1. Zn4HfN4 in P6_3cm, hexagonal, Vac_N[0] defect, N-rich: ML-r²SCAN defect formation enthalpy ΔH_f 1.88 eV
2. CaGaSe in Pnma, orthorhombic, Vac_Ga[0] defect, Ga-rich: ML-r²SCAN defect formation enthalpy ΔH_f 0.16 eV
3. HgMo6S8 in P-1, triclinic, Vac_S[0] defect, S-rich: ML-r²SCAN defect formation enthalpy ΔH_f 2.65 eV
4. MgFeO3 in Pnma, orthorhombic, Vac_O[0] defect, O-rich: ML-r2SCAN+U defect formation enthalpy ΔH_f 0.86 eV
5. Nb7Mn6 in R-3m, neutral Mn vacancy, Mn-rich: ML-r²SCAN defect formation enthalpy ΔH_f 2.26 eV
6. ordered Sn0.25Ge0.75I2 in R-3m, rhombohedral, Vac_I[0] defect, I-rich: ML-r2SCAN+rVV10 defect formation enthalpy ΔH_f 2.27 eV
7. BaGa4O7 in C2/c, neutral O vacancy, O-rich: ML-r²SCAN defect formation enthalpy ΔH_f 4.01 eV
8. SbCuTe2 in P2/m, monoclinic, Vac_Cu[0] defect, Cu-rich: ML-r²SCAN defect formation enthalpy ΔH_f -0.10 eV
9. LaNi2AsN in Cmcm, orthorhombic, Vac_N[0] defect, N-rich: ML-r²SCAN defect formation enthalpy ΔH_f 1.48 eV
10. Hf3Au4Bi4 in Cm, monoclinic, Vac_Bi[0] defect, Bi-rich: ML-r²SCAN defect formation enthalpy ΔH_f 2.09 eV
11. LaPdZn3 in Cmcm, neutral La vacancy, La-rich: ML-r²SCAN defect formation enthalpy ΔH_f 3.67 eV
12. BaHfF6 in P2_1/c, monoclinic, Vac_F[0] defect, F-rich: ML-r²SCAN defect formation enthalpy ΔH_f 6.53 eV
13. BiAuO3 in Pnma, neutral Bi vacancy, Bi-rich: ML-r²SCAN defect formation enthalpy ΔH_f 5.82 eV
14. InGeSe in P-3m1, trigonal, Vac_Se[0] defect, Se-rich: ML-r2SCAN+rVV10 defect formation enthalpy ΔH_f 2.74 eV
15. LaTaO4 in P2/c, monoclinic, Vac_O[0] defect, O-rich: ML-r²SCAN defect formation enthalpy ΔH_f 6.28 eV
16. GaMo3N5 in P1, triclinic, Vac_Mo[0] defect, Mo-rich: ML-r²SCAN defect formation enthalpy ΔH_f 3.75 eV
17. ZrNiSi2 in P2/m, monoclinic, Vac_Ni[0] defect, Ni-rich: ML-r²SCAN defect formation enthalpy ΔH_f 1.92 eV
18. Mg2Ti3N2 in P-3m1, trigonal, Vac_N[0] defect, N-rich: ML-r²SCAN defect formation enthalpy ΔH_f 4.33 eV
19. SrMg(SO4)2 in R-3, neutral Sr vacancy, Sr-rich: ML-r²SCAN defect formation enthalpy ΔH_f 12.16 eV
20. ZrTe3O8 in Ia-3, neutral Te vacancy, Te-rich: ML-r²SCAN defect formation enthalpy ΔH_f 6.01 eV
21. Ba2ZnReO6 in I4/m, tetragonal, Vac_O[0] defect, O-rich: ML-r²SCAN defect formation enthalpy ΔH_f 4.41 eV
22. K2ZnO2 in I4/mmm, tetragonal, Vac_K[0] defect, K-rich: ML-r²SCAN defect formation enthalpy ΔH_f 3.58 eV
23. Cd3BeS4 in I-42m, neutral S vacancy, S-rich: ML-r2SCAN+rVV10 defect formation enthalpy ΔH_f 2.85 eV
24. ordered Hf0.25Ti0.75O in Pm-3m, cubic, Vac_O[0] defect, O-rich: ML-r²SCAN defect formation enthalpy ΔH_f 5.31 eV